Rough figures, taken from calculations and perturbed at random.

The approximate r²SCAN+rVV10 with HSE06 band edges result for the conduction band lineup (MoSeTe measured from PdSe2) of MoSeTe on PdSe2 is about 0.24 eV.
The approximate r²SCAN+rVV10 with HSE06 band edges conduction band lineup (HfSSe measured from Sb2Te3) for HfSSe/antimony telluride bilayer is 0.1 eV.
The table lists the approximate r²SCAN+rVV10 with HSE06 band edges conduction band lineup (MoSTe measured from MoTe2) for MoSTe/molybdenum ditelluride bilayer as 0.15 eV.
For WTeSe/platinum ditelluride bilayer, we find the approximate r²SCAN+rVV10 with HSE06 band edges conduction band lineup (WTeSe measured from PtTe2) to be about 0.22 eV.
At the approximate r²SCAN+rVV10 with HSE06 band edges level, the conduction band lineup (In2Se3-tet measured from PtTeS) for In2Se3-tet/PtTeS bilayer (remark: unreliable, as it has next to no gap) is about 1.15 eV.
The approximate r²SCAN+rVV10 with HSE06 band edges functional places the conduction band lineup (BiTeBr measured from WSeS) for bismuth tellurobromide/tungsten sulfoselenide bilayer at about -1.2 eV.
Result for PtSSe on PbFI, approximate r²SCAN+rVV10 with HSE06 band edges level, conduction band lineup (PtSSe measured from PbFI): about 0.44 eV.
Q: What is the approximate r²SCAN+rVV10 with HSE06 band edges conduction band lineup (PtS2 measured from ZrS2) for platinum disulfide/zirconium disulfide bilayer? A: about 1.1 eV.
For BiBrTe/In2Se3-tet bilayer, approximate r²SCAN+rVV10 with HSE06 band edges gives the conduction band lineup (BiBrTe measured from In2Se3-tet) as -0.71 eV.
The approximate r²SCAN+rVV10 with HSE06 band edges conduction band lineup (Mo0.5W0.5S2 measured from HfS2) for W0.5Mo0.5S2/hafnium disulfide bilayer is about 0.82 eV.
In approximate r²SCAN+rVV10 with HSE06 band edges, the conduction band lineup (CaFI measured from MoSe2) associated with CaFI/molybdenum diselenide bilayer is about 2.36 eV.
When bismuth oxybromide/germanium monosulfide bilayer is treated with approximate r²SCAN+rVV10 with HSE06 band edges, the conduction band lineup (BiOBr measured from GeS) is about -1.5 eV.
The predicted conduction band lineup (InSe measured from CdI2) for indium monoselenide/cadmium iodide bilayer, using approximate r²SCAN+rVV10 with HSE06 band edges, is -0.80 eV.
